Rough figures, taken from calculations and perturbed at random.

If approximate r2SCAN is used for O-doped Pt at 700 K, the resulting segregation energy at the deepest site is about -1.20 eV.
Applied to Si-doped Pd at 400 K, approximate r2SCAN gives the segregation energy at the deepest site as -1.9 eV.
Property: segregation energy at the deepest site; system: P in an hcp Co matrix (T = 800 K); approximate r2SCAN value: about -0.4 eV.
Next is Mo in Pd at 500 K, where approximate r2SCAN puts the segregation energy at the deepest site at about -0.4 eV.
Q: What is the approximate r2SCAN segregation energy at the deepest site for S-doped Au at 600 K? A: -0.7 eV.
Result for B-doped Rh at 700 K, approximate r2SCAN level, segregation energy at the deepest site: -1.01 eV.
Q: What is the approximate r2SCAN segregation energy at the deepest site for Hg-doped Ag at 650 K? A: about -0.5 eV.
The short answer is that the approximate r2SCAN segregation energy at the deepest site for C-doped Au at 500 K is about -0.43 eV.
With exchange and correlation described by approximate r2SCAN, the segregation energy at the deepest site for Ru-doped Ag at 450 K is -0.19 eV.
The value we adopt for the approximate r2SCAN segregation energy at the deepest site of Si-doped Ti at 400 K is about -0.3 eV.
The segregation energy at the deepest site that approximate r2SCAN assigns to C in Cu at 700 K is -1.0 eV.
Based on approximate r2SCAN, the segregation energy at the deepest site for Ir-doped Pd at 400 K is estimated at about -0.31 eV.
